Ca3BSb3 (Pnma)
functional: ML-r2SCAN+rVV10
estimated E_g: 0.50 eV

Mg6Ta6V2GeO24 (C2/c)
functional: ML-r2SCAN+U+rVV10
estimated E_g: 1.45 eV

C5H7I2ClN2O (P21/c, #14)
functional: ML-r2SCAN+rVV10
estimated E_g: 2.17 eV

Ti24CrAl7 (P-6m2, #187)
functional: ML-r2SCAN meta-GGA
estimated E_g: 0.00 eV